| crystal | space group | functional | volume scaling exponent of the magnetic moment |
|---|---|---|---|
| FeGa2GeSe6 | C2/c | ML-r²SCAN+U | 0.19 |
| Li3 S4 V1 | No. 221 | ML-r²SCAN+U | 0.59 |
| Bi4 Co6 Ga10 Y5 Zn15 | No. 25 | ML-r²SCAN | 3.76 |
| Re1 Si10 W4 | No. 87 | ML-r²SCAN | 3.37 |
| MoFe4Se | F-43m | ML-r²SCAN | 1.06 |
| Ru6 Se5 Si1 | No. 71 | ML-r²SCAN | 5.26 |
| Ba4 In1 Ir3 Rh3 Si6 | No. 119 | ML-r²SCAN | 0.65 |
| Mg3 Ni2 Y2 | No. 65 | ML-r²SCAN | 1.51 |